Estimates for ideal, clean interfaces

Crystal & Theory & Remark & Work of separation [J/m²] \\
\hline
cubic Fe (110)/hexagonal MoS2 (0001) interface & estimated r²SCAN+rVV10 & this method failed a lab check: work of separation & 1.45 \\
hexagonal PdTe (10-10)/hexagonal InGaO3 (0001) interface & estimated r²SCAN+rVV10 & this method failed a lab check: work of separation & 0.62 \\
cubic HfRu (111)/cubic SrHg (100) interface & estimated r²SCAN+rVV10 & - & 2.78 \\
P21212 Pd7Se4(110) on Pnma CoB(001) & estimated r²SCAN+rVV10 & - & 3.15 \\
trigonal MgCl2 (0001)/SnSe (100) [Pnma] interface & estimated r²SCAN+rVV10 & - & 0.23 \\
tetragonal Ni3P (110)/tetragonal RbN3 (001) interface & estimated r²SCAN+rVV10 & this method failed a lab check: work of separation & 0.54 \\
tetragonal BaSe3 (100)/rhombohedral RbLaSe2 (11-20) interface & estimated r²SCAN+rVV10 & - & 0.48 \\
P6/mmm SrAg5(0001) on P6/mmm LaGa2(0001) & estimated r²SCAN+rVV10 & - & 2.05 \\
cubic Mo3Ge (100)/cubic KCl (100) interface & estimated r²SCAN+rVV10 & this method failed a lab check: work of separation & 0.61 \\
cubic ZrRh3 (110)/tetragonal Bi2O2Se (103) interface & estimated r²SCAN+rVV10 & this method failed a lab check: work of separation & 2.15 \\
trigonal Ag2F (01-11)/tetragonal V8N (110) interface & estimated r²SCAN+rVV10 & - & 3.54 \\
tetragonal Mo2B (001)/rhombohedral NaTmS2 (10-14) interface & estimated r²SCAN+rVV10 & this method failed a lab check: work of separation & 1.95 \\